Output of a DFT surrogate for possibly hypothetical materials:

formula, theory, remark, W_sep [J/m2]
Mg₂Ge(110) on a NaH(100) substrate, ML-r2SCAN+rVV10, this method failed a lab check, 0.51
"Ga₂AsP(100) [zincblende (110)] on a hexagonal MoTe₂(0001) substrate, fit 2", ML-r2SCAN+rVV10, this method failed a lab check, 0.29
RbHgF₃(110) on a CaAgP(101̄0) substrate, ML-r2SCAN+rVV10, this method failed a lab check, 2.13
I4/mmm Y2BiO2(103) on Fm-3m NiSi2(110), ML-r2SCAN+rVV10, this method failed a lab check, 1.26